Q: What does ML-r2SCAN+rVV10 give for BiLaNa<sub>2</sub>Te<sub>4</sub> (P2/m, #10)?
A: The volume per atom is 33.4 Å3/atom.